Neural-network predictions for real and hypothetical materials:

When a film of W2C(101) on MgO(100) is calculated with ML-r2SCAN+rVV10 with HSE06 band edges (remark: this method failed a lab check), the Schottky barrier height for electrons is 2.74 eV.
When a film of Nd(0001) on CaAl4O7(11-1) is calculated with ML-r2SCAN+rVV10 with HSE06 band edges (remark: this method failed a lab check; 4f levels left out), the Schottky barrier height for electrons is 1.05 eV.
We ran ML-r2SCAN+rVV10 with HSE06 band edges on Pm-3m LuMg(110) on P63/mmc MoSe2(0001) (remark: this method failed a lab check) and found that its Schottky barrier height for electrons is 0.53 eV.
We ran ML-r2SCAN+rVV10 with HSE06 band edges on a film of PtSi(101) on Na2S(111) (remark: this method failed a lab check) and found that its Schottky barrier height for electrons is 1.39 eV.
We ran ML-r2SCAN+rVV10 with HSE06 band edges on a film of YB4(100) on Ge2As2Te5(0001) (remark: this method failed a lab check) and found that its Schottky barrier height for electrons is 0.13 eV.
When a film of Ti5Si3(10-10) on Bi2O2Se(101) is calculated with ML-r2SCAN+rVV10 with HSE06 band edges (remark: this method failed a lab check), the Schottky barrier height for electrons is -0.73 eV.
We ran ML-r2SCAN+rVV10 with HSE06 band edges on a film of La10Si8O3(10-10) on TaVO5(100) (remark: this method failed a lab check) and found that its Schottky barrier height for electrons is 0.09 eV.
When a film of Sn(110) on GaP(110) is calculated with ML-r2SCAN+rVV10 with HSE06 band edges (remark: this method failed a lab check), the Schottky barrier height for electrons is 1.38 eV.
We ran ML-r2SCAN+rVV10 with HSE06 band edges on a film of HfTe3(001) on cubic HfO2(110) (remark: this method failed a lab check) and found that its Schottky barrier height for electrons is 4.06 eV.
When a film of Re(0001) on BiOI(001) is calculated with ML-r2SCAN+rVV10 with HSE06 band edges (remark: this method failed a lab check), the Schottky barrier height for electrons is -0.60 eV.
When P63/mcm Zr5Ge3(10-10) on I4/mcm Ba3SiO5(001) is calculated with ML-r2SCAN+rVV10 with HSE06 band edges (remark: this method failed a lab check), the Schottky barrier height for electrons is 1.92 eV.
When a film of V3B4(112) on CaS(100) is calculated with ML-r2SCAN+rVV10 with HSE06 band edges (remark: this method failed a lab check), the Schottky barrier height for electrons is 0.93 eV.
When a film of TaP(001) on AlNbO4(110) is calculated with ML-r2SCAN+rVV10 with HSE06 band edges (remark: this method failed a lab check), the Schottky barrier height for electrons is 0.79 eV.
When a film of Pd(100) on Nd2O2Se(01-11) is calculated with ML-r2SCAN+rVV10 with HSE06 band edges (remark: this method failed a lab check; 4f levels left out), the Schottky barrier height for electrons is 1.69 eV.
We ran ML-r2SCAN+rVV10 with HSE06 band edges on a film of NiS(10-11) on Ba2ZnSb2(010) (remark: this method failed a lab check) and found that its Schottky barrier height for electrons is 0.56 eV.
We ran ML-r2SCAN+rVV10 with HSE06 band edges on C2/m Hf2Te(001) on Ia-3 In2O3(110) (remark: this method failed a lab check) and found that its Schottky barrier height for electrons is -0.46 eV.
We ran ML-r2SCAN+rVV10 with HSE06 band edges on a film of Cu(110) on MgB7(011) (remark: this method failed a lab check) and found that its Schottky barrier height for electrons is 1.19 eV.
We ran ML-r2SCAN+rVV10 with HSE06 band edges on a film of NiAl(110) on Cu3NbS4(110) (remark: this method failed a lab check) and found that its Schottky barrier height for electrons is 1.03 eV.
We ran ML-r2SCAN+rVV10 with HSE06 band edges on a film of MoSi2(110) on hexagonal Si3N4(0001) (remark: this method failed a lab check) and found that its Schottky barrier height for electrons is 4.09 eV.
We ran ML-r2SCAN+rVV10 with HSE06 band edges on a film of Au(110) on Lu2Si2O7(110) (remark: this method failed a lab check) and found that its Schottky barrier height for electrons is 3.02 eV.
We ran ML-r2SCAN+rVV10 with HSE06 band edges on Pm-3m VRh3(100) on Pm-3m LaAlO3(110) (remark: this method failed a lab check) and found that its Schottky barrier height for electrons is 0.97 eV.
When Fd-3m ZrMo2(110) on R-3m RbErS2(10-14) is calculated with ML-r2SCAN+rVV10 with HSE06 band edges (remark: this method failed a lab check; 4f levels left out), the Schottky barrier height for electrons is 0.51 eV.
When P-3m1 ZrTe2(0001) on F-43m AlAs(111)A is calculated with ML-r2SCAN+rVV10 with HSE06 band edges (remark: this method failed a lab check), the Schottky barrier height for electrons is 1.57 eV.
We ran ML-r2SCAN+rVV10 with HSE06 band edges on a film of Al(100) on TaGaO4(110) [I4_1/amd] (remark: this method failed a lab check) and found that its Schottky barrier height for electrons is 0.76 eV.